Surrogate-model predictions

1. tetragonal Mo₃B₂ (201) on top of orthorhombic LaLuO₃ (001): ML-estimated r²SCAN+rVV10 (remark: this method failed a lab check: work of separation) work of separation 2.19 J/m²
2. cubic RhSi (100) on top of cubic Ca (110): ML-estimated r²SCAN+rVV10 work of separation 2.25 J/m²
3. cubic Au (111) on top of cubic CoSi₂ (110): ML-estimated r²SCAN+rVV10 work of separation 2.58 J/m²
4. cubic TiRe (100) on top of hexagonal Hf (101̄1): ML-estimated r²SCAN+rVV10 work of separation 6.07 J/m²
5. cubic PaN (100) on top of tetragonal Ba₂ZnN₂ (110): ML-estimated r²SCAN+rVV10 (remark: this method failed a lab check: work of separation) work of separation 2.69 J/m²
6. Cmcm Pd3S(111) on Im-3m V(110): ML-estimated r²SCAN+rVV10 work of separation 4.24 J/m²
7. P63/mmc CaIn2P2(0001) on Cccm SrGa2Te4(010): ML-estimated r²SCAN+rVV10 work of separation 0.81 J/m²
8. rhombohedral HgIn (011̄2) on top of monoclinic Pt₃Si (111̄): ML-estimated r²SCAN+rVV10 work of separation 2.34 J/m²